Estimates for ideal, clean interfaces

[surrogate r2SCAN+rVV10] monoclinic Nb2Se(100) on cubic TbMg(110): separation work = 2 J/m^2